{"formula": "Y5PdAs6", "sg": "C2/m", "xc": "ML-r²SCAN", "E_form (SOC) [eV per atom]": -1.48}